Properties predicted by machine learning for materials that may not exist (not simulated directly).

We ran ML-r²SCAN with hybrid band edges on an a-Sc0.6Si0.4O1.03N0.44 gate dielectric on 1L WSe2 (remark: a learned potential made the glass; this method failed a lab check) and found that its electron barrier from WSe2 into Sc0.6Si0.4O1.03N0.44 is 1.65 eV. We ran ML-r²SCAN with hybrid band edges on amorphous La1O1.29N0.14 on monolayer WS2 (remark: a learned potential made the glass; this method failed a lab check) and found that its electron barrier from WS2 into La1O1.29N0.14 is 2.83 eV.